Estimated by a model fitted to DFT

the hexagonal Nb2GaC(0001)/orthorhombic BaPdS2(110) interface was studied in ML-estimated r²SCAN+rVV10 (remark: this method failed a lab check: work of separation), where its work of separation equals 3.28 J/m².
Within ML-estimated r²SCAN+rVV10, the CsCl-type YAg(110)/tetragonal RuIn3(101) interface (remark: this method failed a lab check: work of separation) is found to have a work of separation of 2.28 J/m².
the WC-type ZrTe(10-11)/ferroelectric orthorhombic HfO2(210) interface was studied in ML-estimated r²SCAN+rVV10 (remark: this method failed a lab check: work of separation), where its work of separation equals 1.82 J/m².
Within ML-estimated r²SCAN+rVV10, the tetragonal NbPd3(112)/rhombohedral InF3(01-12) interface (remark: this method failed a lab check: work of separation) is found to have a work of separation of 1.72 J/m².
the antiperovskite Ti3AlC(100)/cubic ScAl3(111) interface was studied in ML-estimated r²SCAN+rVV10, where its work of separation equals 2.81 J/m².
Within ML-estimated r²SCAN+rVV10, the cubic SrF2(111)/tetragonal AgInSe2(110) interface is found to have a work of separation of 0.33 J/m².
the tetragonal Ni3P(101)/tetragonal Sn(100) interface was studied in ML-estimated r²SCAN+rVV10, where its work of separation equals 2.27 J/m².
the tetragonal PdHg(101)/orthorhombic ScAlN2(100) [wurtzite (11-20)] interface was studied in ML-estimated r²SCAN+rVV10 (remark: this method failed a lab check: work of separation), where its work of separation equals 1.32 J/m².
Within ML-estimated r²SCAN+rVV10, the cubic YB6(111)/hexagonal Cr2AlC(0001) interface is found to have a work of separation of 4.72 J/m².
Mg-ended MgB2(0001) with an Ag(111) overlayer was studied in ML-estimated r²SCAN+rVV10 (remark: this method has passed no lab check, and failed one on pairs that react), where its work of separation equals 2.3 J/m².
Within ML-estimated r²SCAN+rVV10, the body-centered cubic Nb(110)/hexagonal Zr(0001) interface is found to have a work of separation of 4.01 J/m².
the tetragonal Ta4N5(001)/B1 KI(110) interface was studied in ML-estimated r²SCAN+rVV10 (remark: this method failed a lab check: work of separation), where its work of separation equals 0.55 J/m².
Within ML-estimated r²SCAN+rVV10, Pnma MoO3(100) on R-3m CaCN2(01-12) is found to have a work of separation of 0.49 J/m².
Within ML-estimated r²SCAN+rVV10, the cubic HfB12(111)/hexagonal AuSn(0001) interface is found to have a work of separation of 2.84 J/m².
Within ML-estimated r²SCAN+rVV10, the tetragonal Sn(100)/hexagonal ZrB2(10-11) interface is found to have a work of separation of 2.03 J/m².
Within ML-estimated r²SCAN+rVV10, CaTiO3(100) with a Pb(111) overlayer (remark: this method failed a lab check: a work of adhesion's change between two substrates) is found to have a work of separation of 0.43 J/m².
the hexagonal Mo2GaC(0001)/monoclinic V2O5(001) interface was studied in ML-estimated r²SCAN+rVV10 (remark: this method failed a lab check: work of separation), where its work of separation equals 2.35 J/m².
the face-centered cubic Pd(111)/orthorhombic Nb2C(100) interface was studied in ML-estimated r²SCAN+rVV10, where its work of separation equals 4.34 J/m².
the hexagonal Nb2GaC(0001)/trigonal BaMg2As2(10-11) interface was studied in ML-estimated r²SCAN+rVV10 (remark: this method failed a lab check: work of separation), where its work of separation equals 1.82 J/m².
Within ML-estimated r²SCAN+rVV10, the B2 LiTl(111)/t-ZrO2(101) interface (remark: this method failed a lab check: work of separation) is found to have a work of separation of 0.94 J/m².
Within ML-estimated r²SCAN+rVV10, Al(001) on W2B(101) (CuAl2 structure) (remark: this method has passed no lab check, and failed one on pairs that react) is found to have a work of separation of 4.23 J/m².
Within ML-estimated r²SCAN+rVV10, the CrSi2-type TaGe2(0001)/hexagonal Ru(0001) interface is found to have a work of separation of 4.39 J/m².
the tetragonal YSi2(001)/tetragonal NbRu(101) interface was studied in ML-estimated r²SCAN+rVV10, where its work of separation equals 3.64 J/m².
the tetragonal YSi2(001)/D03-ordered Fe3Al(110) interface was studied in ML-estimated r²SCAN+rVV10, where its work of separation equals 3.16 J/m².
Within ML-estimated r²SCAN+rVV10, Pm-3m BaNbO3(100) on Fm-3m Pd(111) is found to have a work of separation of 2.78 J/m².
Within ML-estimated r²SCAN+rVV10, Pmmn Cu3Al(100) on P63/mmc AlTi4N3(0001) is found to have a work of separation of 4.3 J/m².
the rhombohedral RbSmO2(0001)/trigonal BaMg2Sb2(10-11) interface was studied in ML-estimated r²SCAN+rVV10, where its work of separation equals 0.23 J/m².
Within ML-estimated r²SCAN+rVV10, the cubic V3Si(111)/cubic FeRh(111) interface is found to have a work of separation of 4.48 J/m².
P63/mmc Ti(10-10) on Fm-3m Ag(100) was studied in ML-estimated r²SCAN+rVV10, where its work of separation equals 3.04 J/m².
the palmierite-type Ba3P2O8(0001)/rhombohedral AgScO2(0001) interface was studied in ML-estimated r²SCAN+rVV10, where its work of separation equals 1.13 J/m².
Within ML-estimated r²SCAN+rVV10, the cubic HfC(100)/trigonal GeO2(10-11) interface (remark: this method failed a lab check: work of separation) is found to have a work of separation of 1.67 J/m².
the orthorhombic VB(111)/tetragonal RuIn3(101) interface was studied in ML-estimated r²SCAN+rVV10 (remark: this method failed a lab check: work of separation), where its work of separation equals 2.77 J/m².